TiAl(101) deposited on ThO2(111) (fluorite type) was studied in ML-r²SCAN+rVV10 with HSE06 band edges, where its electron barrier equals 1.70 eV. Within ML-DFT (r2SCAN), HfNi2Ga6 in #162 is found to have a bulk modulus of 119 GPa. F-43m BeS(111)B on P-421m BaS3(101) was studied in ML-r²SCAN+rVV10 (remark: this method failed a lab check), where its work of separation equals 0.88 J/m². Within ML-r²SCAN with HSE06 band edges, the Sr_S defect in Ba2Sr2SF6 in #38 (remark: further charges may be stable) is found to have a transition level above valence band (+1/0) of 3.68 eV. a tetragonal ZrAl3(001)/rhombohedral Ba3Nb2O8(0001) stack was studied in ML-r²SCAN+rVV10 (remark: this method failed a lab check), where its work of separation equals 0.75 J/m². Within ML-RPBE, the (101) surface of Sb3Cu in #127 is found to have an adsorption energy of H by RPBE of 0.27 eV. Within ML-r²SCAN+rVV10, the (100) surface of K4Bi2Se5 in #14 is found to have an ionization potential of 4.64 eV. Within ML-DFT (r2SCAN), F-doped Ta at 600 K is found to have a free energy of segregation to grain boundaries of -1.43 eV. The (10-10) surface of MgCd2As2 in #164 was studied in ML-r²SCAN+rVV10, where its surface energy equals 0.72 J/m2. Within ML-r²SCAN+D4, NaCuZnF6 in P21 is found to have a bulk modulus of 64 GPa. Within ML-DFT (r2SCAN), the (110) surface of CaNdGaO4 in #107 (remark: 4f levels left out) is found to have an ionization potential of 6.20 eV. Within ML-r²SCAN with HSE06 band edges, the Be_Al defect in AgAlO2 in #191 (remark: further charges may be stable) is found to have a transition level above valence band (0/-1) of 0.52 eV.